Values estimated by a neural network for real and hypothetical materials (not simulated directly)

Within ML-HSE06 hybrid DFT, BaB38N38 (space group P-1) is found to have an estimated energy gap of 2.58 eV. A Si vacancy defect in orthorhombic Ba3OSi (space group No. 74) was studied in ML-DD-RSH-CAM (remark: further charges may be stable), where its ε(0/+) − Ev equals 0.34 eV. Within ML-r2SCAN meta-GGA, amorphous cobalt-iron-aluminum-zirconium (39 at.% Co, 30 at.% Fe, 21 at.% Al and 10 at.% Zr) (remark: a learned potential made the glass; the modulus is about 15% above a fully relaxed glass's) is found to have an elastic modulus of 140 GPa. Within ML-r2SCAN meta-GGA, triclinic Ir9Nb2Ti4 (space group No. 1) is found to have an average linear thermal expansivity at T = 300 K of 7.2 ×10⁻⁶ K⁻¹. RuY in contact with ZrO2 was studied in ML-r2SCAN meta-GGA (remark: a learned potential made the glass), where its unrelaxed Wad equals 3.72 J/m2. Within ML-r2SCAN+rVV10, NbB(111) with an Ir(001) overlayer (remark: this method failed a lab check) is found to have a W_sep of 5.62 J/m2. Pm-3m TiIr3(110) on top of I41/amd YPO4(110) was studied in ML-r2SCAN+rVV10 with HSE06 band edges (remark: this method failed a lab check), where its n-type SBH equals 3.26 eV. Within ML-r2SCAN with HSE06's shift, melt-quenched amorphous Si-La-Pb-O (cation ratio Si:La:Pb = 47:34:19) (remark: a learned potential made the glass; this method failed a lab check) is found to have an estimated Tauc band gap of 4.40 eV.